These calculated values have been blurred a little, so none is exact.

The approximate r2SCAN meta-GGA number for the migration barrier for 3D diffusion of vacancy-mediated In diffusion on the Ge sublattice in germanium (1- charge state) (remark: At the lowest form or the saddle a carrier is only weakly bound, and spreads over much of the supercell) is 1.67 eV.
In the case of Co diffusing interstitially in bulk 2H-molybdenum disulphide (1+ charge state, unpaired electrons: 2), the migration barrier within the (0 0 1) plane from approximate HSE06 hybrid DFT is about 0.95 eV.
At the approximate HSE06 hybrid DFT level, the migration barrier for 3D diffusion for La diffusing interstitially in bixbyite indium(III) oxide (3+ charge state) is 2.1 eV.
Using approximate HSE06 hybrid DFT, we find that the migration energy barrier along the [0 0 1] direction for Li diffusing interstitially in α-quartz silica (1+ charge state) is about 0.37 eV.
Approximate HSE06 hybrid DFT migration barrier for 3D diffusion for Ga migration by the interstitial mechanism in Al2O3 (R-3c, corundum, charge +1): 2.21 eV.
We report the approximate HSE06 hybrid DFT migration barrier for 3D diffusion for Pt migration by the interstitial mechanism in LaAlO3 (R-3c, rhombohedral, charge +2) as 3.78 eV.
Approximate HSE06 hybrid DFT puts the migration energy barrier along the [0 0 1] direction for Br migration by the interstitial mechanism in GeO2 (P3121, α-quartz, charge +1) at about 1.01 eV.
[approximate HSE06 hybrid DFT] The migration barrier for 3D diffusion for Sn diffusing interstitially in zinc-blende boron arsenide (neutral charge state) is about 3.1 eV.
When As diffusing interstitially in diamond-cubic carbon (1+ charge state, unpaired electrons: 2) (remark: If the spin changes on the way, to 0 unpaired electrons, the barrier in r2SCAN could be as low as 7.98 eV; If the spin changes on the way, to 0 unpaired electrons, the barrier in HSE06 could be as low as 7.86 eV) is treated with approximate r2SCAN meta-GGA, the migration barrier for 3D diffusion is about 8.67 eV.
